formula; space group; system; functional; valence band maximum below the vacuum level [eV]
C6H18B10N2; P-1; (001) surface; ML-r2SCAN+rVV10; 6.3
Li2V3Se4; Cmcm; (130) facet; ML-r2SCAN+rVV10; 4.0
Ba3GeTe4; Pmn21; (010) facet; ML-r2SCAN+rVV10; 4.6
Si15O8I14; Pc; (010) facet; ML-r²SCAN; 5.3
K5GaTeS6; Cmm2; (111) facet; ML-r²SCAN; 3.9
RbMgInP2; Pm; (110) facet; ML-r2SCAN+rVV10; 3.9
Mg3MoN4; Pmn21; (010) surface; ML-r²SCAN; 4.9
Ba2NbO5; C2/m; (110) surface; ML-r²SCAN; 4.3
ZnSO4; I-4; (100) facet; ML-r²SCAN; 8.7
Ca4OF6; P-42m; (001) facet; ML-r²SCAN; 6.1
Sr2MnOS3; P1; (101) facet; ML-r²SCAN; 4.9
Rb2FeO3; C2/c; (001) facet; ML-r²SCAN; 3.3
MgBeO2; I-42d; (001) facet; ML-r2SCAN+rVV10; 6.1
LaCdSbO; P4/nmm; (001) facet; ML-r²SCAN; 4.5
K2CaTaAs3; Pnma; (100) facet; ML-r²SCAN; 3.1
BaPa8O21; P-1; (1-10) surface; ML-r²SCAN; 6.3
Rb2AgIn2AlTe6; I-42d; (102) facet; ML-r²SCAN; 4.8
CoSn3F3; Im-3; (100) facet; ML-r²SCAN; 4.8
BaTiO3; Pm-3m; (221) surface; ML-r²SCAN; 6.0
Al3O3N; R-3m; (10-10) facet; ML-r2SCAN+rVV10; 6.1
Mg3W2Mo3N10; R3m; (11-20) surface; ML-r²SCAN; 3.9
Rb2InNpO6; Fm-3m; (111) surface; ML-r²SCAN; 4.8
PbS; P4/ncc; (112) facet; ML-r2SCAN+rVV10; 4.7
Li3Ge5SbSe14; Cm; (110) facet; ML-r²SCAN; 5.7